Surrogate-model predictions for real and hypothetical materials.

Formula  Functional  Remark  n-type SBH [eV]
ML ZrNCl supported on HfSiS  ML-r2SCAN+rVV10 with HSE06 band edges  this method failed a lab check  0.30
ML WSSe (Se side down) supported on Ag(111)  ML-r2SCAN+rVV10 with HSE06 band edges  this method failed a lab check  0.70
ML Bi₂Se₃ supported on Pd(111)  ML-r2SCAN+rVV10 with HSE06 band edges  this method failed a lab check  -0.49
ML MoTe₂ supported on Rh(110)  ML-r2SCAN+rVV10 with HSE06 band edges  this method failed a lab check  0.76
ML SnO supported on HfTe₂  ML-r2SCAN+rVV10 with HSE06 band edges  this method failed a lab check  2.63
ML MoS₂ supported on CuZn(110)  ML-r2SCAN+rVV10 with HSE06 band edges  this method failed a lab check  0.47
monolayer BiOBr on CuZn(110)  ML-r2SCAN+rVV10 with HSE06 band edges  this method failed a lab check  -0.25
ML MoSi₂N₄ supported on NbC(100)  ML-r2SCAN+rVV10 with HSE06 band edges  this method failed a lab check  0.05
ML arsenene supported on Ir(100)  ML-r2SCAN+rVV10 with HSE06 band edges  this method failed a lab check  0.95
ML GaSe supported on ZrSiSe  ML-r2SCAN+rVV10 with HSE06 band edges  this method failed a lab check  1.60
monolayer Bi2Te3 on Zn(0001)  ML-r2SCAN+rVV10 with HSE06 band edges  this method failed a lab check  -0.67
ML WSe₂ supported on PtTe  ML-r2SCAN+rVV10 with HSE06 band edges  this method failed a lab check  1.25
monolayer Bi2Se3 on Cr(110)  ML-r2SCAN+rVV10 with HSE06 band edges  this method failed a lab check  -0.47
ML GaTe supported on Nb₂CS₂  ML-r2SCAN+rVV10 with HSE06 band edges  this method failed a lab check  1.74
ML ZrS₃ supported on NiSi₂(110)  ML-r2SCAN+rVV10 with HSE06 band edges  this method failed a lab check  0.10
ML GaTe supported on Ta(111)  ML-r2SCAN+rVV10 with HSE06 band edges  this method failed a lab check  1.22